CuPdGa (P-62m) was studied in ML-r²SCAN, where its resistivity × MFP, worst axis equals 14 ×10⁻¹⁶ Ω m².